# Estimates from a network trained on simulations for possibly hypothetical materials (not calculations)

When the (331) surface of Ta4Ti2V4SnC7 (P-43m) is calculated with ML-PBEsol, the surface energy per unit area is 2.45 J m⁻².
We ran ML-r²SCAN+U+rVV10 on TiTeO5 (001) (P4/n) and found that its surface energy per unit area is 0.87 J m⁻².
We ran ML-r2SCAN on the (210) surface of PdCu2Ag (P4/mmm) and found that its surface energy per unit area is 1.49 J m⁻².
When Sn2Nb2C (0001) (P6_3/mmc) is calculated with ML-r2SCAN, the surface energy per unit area is 0.62 J m⁻².